# Neural-network predictions for known or invented materials (not calculations)

With ML-r2SCAN meta-GGA, we obtain for MgWN2 in P63/mmc a r2SCAN-calculated ε_inf of 10.2.